Predictions of a model fitted to DFT for real and hypothetical materials (not simulated directly)

With ML-r2SCAN+U, we obtain for CsNaMn4Ga2O12 in R3 a hole effective mass along c of 13.8 mₑ.
Calculations on Pb$_2$Sb$_2$S$_5$ in Pnma with ML-r2SCAN+rVV10 yield a hole effective mass along c of 0.95 mₑ.
Calculations on CsNaHfO$_6$ in P$\bar{3}$1c with ML-r2SCAN+rVV10 yield a hole effective mass along c of 10.1 mₑ.
With ML-r2SCAN+rVV10, we obtain for RbTlNa$_2$Te$_2$ in P4mm a hole effective mass along c of 2.51 mₑ.
With ML-r2SCAN+U, we obtain for K2GeF4 in P3m1 a hole effective mass along c of 2.84 mₑ.
Calculations on Tl$_2$Mg(CO$_3$)$_2$ in R$\bar{3}$ with ML-r2SCAN+rVV10 yield a hole effective mass along c of 5.3 mₑ.
With ML-r2SCAN+U, we obtain for VCaO3 in Pnma a hole effective mass along c of 5.7 mₑ.
With ML-r2SCAN+U+rVV10, we obtain for orthorhombic CoBaCl4 in C222_1, #20 a hole effective mass along c of 8.8 mₑ.
Calculations on ZrNb$_2$O$_7$ in C2/c with ML-r2SCAN+U yield a hole effective mass along c of 2.61 mₑ.
Calculations on orthorhombic CeNd2Se5 in Pnma, #62 with ML-r2SCAN+rVV10 yield a hole effective mass along c of 1.39 mₑ.
Calculations on Ca$_2$Ta$_2$NbO$_8$ in C2/c with ML-r2SCAN+U yield a hole effective mass along c of 4.2 mₑ.
With ML-DFT-r2SCAN, we obtain for YAlRu$_2$O$_7$ in Imma a hole effective mass along c of 3.1 mₑ.
Calculations on LiTl$_3$F$_6$ in P$\bar{4}$m2 with ML-DFT-r2SCAN yield a hole effective mass along c of 4.7 mₑ.
Calculations on Rb$_3$NaBe$_2$F$_8$ in P$\bar{3}$m1 with ML-DFT-r2SCAN yield a hole effective mass along c of 16.0 mₑ.
Calculations on LiI (lithium iodide) in P4$_2$/ncm with ML-r2SCAN+rVV10 yield a hole effective mass along c of 2.10 mₑ.
Calculations on MnHfO$_4$ in I$\bar{4}$m2 with ML-r2SCAN+U yield a hole effective mass along c of 2.25 mₑ.